Machine-learning estimates for real and hypothetical materials (not calculations):

Calculations on V2O5 (Pmmn) with ML-HSE06 hybrid DFT yield an estimated bandgap energy of 3.17 eV.